| Compound | Symmetry | Case | Method | Remark | Ionization potential [eV] |
|---|---|---|---|---|---|
| BAs (boron arsenide) | R-3m, rhombohedral | (01-18) facet, from the bulk band edges | ML-r²SCAN+rVV10 | - | 4.87 |
| ScH3 (scandium trihydride) | P6_3/m, hexagonal | (11-20) facet, from the bulk band edges | ML-r²SCAN+rVV10 | - | 5.21 |
| Sm2CuGe2O8(131) slab | Cm, monoclinic | from the bulk band edges | ML-r2SCAN | 4f levels left out | 6.53 |
| LaMgInTe3 | Cmcm | (150) surface, from the bulk band edges | ML-HSE06 | - | 4.80 |
| TiIrSb(112) slab | I-4m2, tetragonal | from the bulk band edges | ML-r2SCAN | - | 4.59 |
| Sr2V6Ir3Ru3O24(010) slab | Cc, monoclinic | from the bulk band edges | ML-r²SCAN+U | - | 5.14 |
| LaZn2Sb5O15(101) slab | Pnma, orthorhombic | from the bulk band edges | ML-HSE06 | - | 6.45 |
| Ca7TaSi2N9(101) slab | P2_1/m, monoclinic | from the bulk band edges | ML-r2SCAN | - | 3.18 |
| C11H10Cl2AgISe2S2(010) slab | P-1, triclinic | from the bulk band edges | ML-HSE06 | - | 5.58 |
| SCl2O6 | C2/c | (001) surface, from the bulk band edges | ML-HSE06 | - | 9.26 |
| BaSr2Ge3O9(111) slab | P-1, triclinic | from the bulk band edges | ML-HSE06 | - | 7.17 |
| Ag3NbSe4(110) slab | P-43m, cubic | from the bulk band edges | ML-r2SCAN | - | 4.66 |
| Sb2Te3 (antimony telluride) | Pnma, orthorhombic | (013) facet, from the bulk band edges | ML-HSE06 | - | 4.98 |
| NdLa4NiO8(110) slab | Cmmm, orthorhombic | from the bulk band edges | ML-r²SCAN+U | 4f levels left out | 2.59 |
| P2Pt3S8(110) slab | Pbam, orthorhombic | from the bulk band edges | ML-HSE06 | - | 6.33 |
| CsK2PdF5(111) slab | P4/mbm, tetragonal | from the bulk band edges | ML-HSE06 | - | 6.91 |